Surrogate-model predictions

α-Al2O3, Br on O's site next to Hf on Al's site
functional: ML-estimated HSE06
energy gain upon Br_O(-1) + Hf_Al(0) → Br_O–Hf_Al(-1): 1.7 eV